Estimates from a network trained on simulations (not calculations).

Q: What does ML-r2SCAN+rVV10 with HSE06 band edges give for the Fe(110)/YF3(010) (β-YF3 type) interface?
A: The Schottky barrier height for electrons is 3.6 eV.

Q: What does ML-r2SCAN+rVV10 with HSE06 band edges give for the V(110)/BeO(11−20) (wurtzite type) interface?
A: The Schottky barrier height for electrons is 4.7 eV.

Q: What does ML-r2SCAN+rVV10 with HSE06 band edges give for the Cu3Au(111)/Nb2O5(100) (B-type pentoxide type) interface?
A: The Schottky barrier height for electrons is 0.3 eV.

Q: What does ML-r2SCAN+rVV10 with HSE06 band edges give for the Sn(100)/ZnTiO3(10−14) (ilmenite type) interface?
A: The Schottky barrier height for electrons is 1.1 eV.

Task: estimate the ML-r2SCAN+rVV10 with HSE06 band edges result for the Ru(0001)/MgO(001) (rock salt type) interface.
Answer: Schottky barrier height for electrons 3.8 eV

Q: What does ML-r2SCAN+rVV10 with HSE06 band edges give for the W(110)/LaInO3(001) (orthorhombic perovskite type) interface?
A: The Schottky barrier height for electrons is 0.9 eV.

Q: What does ML-r2SCAN+rVV10 with HSE06 band edges give for the Ce(111)/TiO2(110) (brookite structure) interface?
A: The Schottky barrier height for electrons is 0.3 eV.

Task: estimate the ML-r2SCAN+rVV10 with HSE06 band edges result for the CoAl(110)/GaPO4(01−12) (berlinite type) interface.
Answer: Schottky barrier height for electrons 2.4 eV

Q: What does ML-r2SCAN+rVV10 with HSE06 band edges give for the CoAl(110)/NaTaO3(010) (orthorhombic perovskite type) interface?
A: The Schottky barrier height for electrons is 0.4 eV.

Task: estimate the ML-r2SCAN+rVV10 with HSE06 band edges result for the Zr(0001)/MgTiO3(0001) (ilmenite type) interface.
Answer: Schottky barrier height for electrons 0.5 eV

Q: What does ML-r2SCAN+rVV10 with HSE06 band edges give for Nb(110) on YF3(010) (β-YF3 structure)?
A: The Schottky barrier height for electrons is 3.3 eV.

Q: What does ML-r2SCAN+rVV10 with HSE06 band edges give for the Ta(110)/MgGa2O4(001) (spinel type) interface?
A: The Schottky barrier height for electrons is 0.9 eV.

Q: What does ML-r2SCAN+rVV10 with HSE06 band edges give for CuAu(101) on LiTaO3(10−10) (lithium niobate structure)?
A: The Schottky barrier height for electrons is 1.7 eV.

Q: What does ML-r2SCAN+rVV10 with HSE06 band edges give for the Zn(0001)/AlF3(01−12) (rhombohedral trifluoride type) interface?
A: The Schottky barrier height for electrons is 1.5 eV.

Task: estimate the ML-r2SCAN+rVV10 with HSE06 band edges result for the Zn(0001)/LaGaO3(100) (orthorhombic perovskite type) interface.
Answer: Schottky barrier height for electrons 1.7 eV

Q: What does ML-r2SCAN+rVV10 with HSE06 band edges give for the Al(111)/SrO-ended SrTiO3(001) (cubic perovskite type) interface?
A: The Schottky barrier height for electrons is 0.1 eV.